Machine-learning estimates, not calculations

Within ML-estimated r²SCAN+rVV10, a film of cubic ZrB12 (100) on fcc Co (111) is found to have a work of separation W_sep of 4.46 J m⁻². Within ML-estimated r²SCAN+rVV10, a film of WC-type ZrTe (11-20) on rhombohedral MgAl2Se4 (0001) (remark: this method failed a lab check: work of separation) is found to have a work of separation W_sep of 0.34 J m⁻². Within ML-estimated r²SCAN+rVV10, P63/mmc NiAs(10-10) on Pm-3m TmTl(111) is found to have a work of separation W_sep of 2.49 J m⁻². Within ML-estimated r²SCAN+rVV10, a film of tetragonal TmOI (001) on cubic CaO (100) is found to have a work of separation W_sep of 0.3 J m⁻². Within ML-estimated r²SCAN+rVV10, P6/mmm YSi2(10-11) on P6/mmm LaGa2(0001) is found to have a work of separation W_sep of 2.06 J m⁻². Within ML-estimated r²SCAN+rVV10, a film of bcc Cr (111) on orthorhombic Pd7Se4 (010) is found to have a work of separation W_sep of 3.9 J m⁻². a film of hexagonal AlN (0001)B on trigonal La2O2S (0001) was studied in ML-estimated r²SCAN+rVV10, where its work of separation W_sep equals 1.61 J m⁻². Within ML-estimated r²SCAN+rVV10, a film of orthorhombic Ba2ZnBi2 (010) on rock-salt NaH (100) is found to have a work of separation W_sep of 0.39 J m⁻². Within ML-estimated r²SCAN+rVV10, a film of CrB-type NiB (010) on rutile RuO2 (110) is found to have a work of separation W_sep of 1.71 J m⁻². a film of fcc Pt (110) on rhombohedral KErTe2 (10-14) was studied in ML-estimated r²SCAN+rVV10 (remark: this method failed a lab check: work of separation), where its work of separation W_sep equals 1.97 J m⁻². Within ML-estimated r²SCAN+rVV10, a film of γ′-Cu3Al (100) on tetragonal CuInS2 (101) (remark: this method failed a lab check: work of separation) is found to have a work of separation W_sep of 1.32 J m⁻². Within ML-estimated r²SCAN+rVV10, Pnma LaLuO3(001) on F-43m CdS(110) is found to have a work of separation W_sep of 1.27 J m⁻². I4/mcm Mo2B(101) on Fm-3m Ar(111) was studied in ML-estimated r²SCAN+rVV10 (remark: this method failed a lab check: work of separation), where its work of separation W_sep equals 0.22 J m⁻². a film of monoclinic ZnV2O6 (10-1) on triclinic Te3SeO8 (001) was studied in ML-estimated r²SCAN+rVV10, where its work of separation W_sep equals 0.41 J m⁻². Within ML-estimated r²SCAN+rVV10, a film of rhombohedral KErTe2 (10-14) on orthorhombic Ca2Ge (100) is found to have a work of separation W_sep of 0.86 J m⁻². a film of orthorhombic BaPdS2 (110) on rhombohedral RbLaO2 (0001) was studied in ML-estimated r²SCAN+rVV10, where its work of separation W_sep equals 0.41 J m⁻².